Predictions of a model fitted to DFT for known or invented materials.

[ML-r2SCAN+rVV10] R-3c Al2O3(0001) on Pnma Ca2GeO4(100) (remark: this method failed a lab check): work of separation = 2.29 J/m²
[ML-r2SCAN+rVV10] film of sodium chloride (100) on tristrontium silicate (110) (remark: this method failed a lab check): work of separation = 0.56 J/m²
[ML-r2SCAN+rVV10] P42/nmc ZrO2(001) on Fm-3m BaTe(100) (remark: this method failed a lab check): work of separation = 0.63 J/m²
[ML-r2SCAN+rVV10] film of Zr3O(0001) on cubic zirconia(111) (remark: this method failed a lab check): work of separation = 2.49 J/m²
[ML-r2SCAN+rVV10] film of strontium fluoride (110) on TbMg(110), lattice match 4 (remark: this method failed a lab check): work of separation = 1.09 J/m²
[ML-r2SCAN+rVV10] Fm-3m Co2MnSi(110) on R-3m Bi4Se3(0001) (remark: this method failed a lab check): work of separation = 1.46 J/m²
[ML-r2SCAN+rVV10] film of MnGa(001) on potassium auride oxide (110) (remark: this method failed a lab check): work of separation = 0.61 J/m²
[ML-r2SCAN+rVV10] film of titanium(III) oxide (01-12) on YAg(110) (remark: this method failed a lab check): work of separation = 1.93 J/m²